formula; symmetry; theory; static k value
tetragonal CoVO4; I4_1/a; ML-r2SCAN+U and HSE06; 25.0
Al3GaS6; Pnma; ML-r2SCAN, with HSE06's ε∞; 10.1
monoclinic ThO3; P2_1/m; ML-r2SCAN and r2SCAN+rVV10; 15.1
orthorhombic BeSnAsP; I2_12_12_1; ML-r2SCAN; 12.5
tetragonal Br19IrO20; P4_2/mmc; ML-r2SCAN+U, with PBEsol+U's ε∞; 12.4
monoclinic Sn2SeS3; Pm; ML-r2SCAN and r2SCAN+rVV10; 13.9
rhombohedral SrSnTe2; R-3m; ML-r2SCAN; 62.4
triclinic NbSeO5; P1; ML-r2SCAN and r2SCAN+rVV10; 18.1
cubic CdTi4S8; F-43m; ML-r2SCAN and r2SCAN+rVV10; 25.0
rhombohedral Mg2WVO6; R3; ML-r2SCAN+U and HSE06; 17.2
monoclinic Cs2Hg3Br8; Cm; ML-r2SCAN+rVV10; 9.7
tetragonal SrMg2Nb2O8; I4_1cd; ML-r2SCAN; 21.6
monoclinic Ac7BiN8; Cm; ML-r2SCAN; 50.7
Sr2Ni3O8; P31c; ML-r2SCAN+U and HSE06; 11.3
orthorhombic K4Hf3Zr2SiO16; Ama2; ML-r2SCANh; 14.0
orthorhombic CaNdFe2O5; Pmma; ML-r2SCAN+U and PBEsol+U; 28.0